# Approximate values from a learned model for possibly hypothetical materials (not simulated directly)

With ML-r²SCAN, we obtain for SrSb2O(AsO4)2 in P212121, No. 19 an energy of formation including the spin-orbit interaction of -1.73 eV atom⁻¹.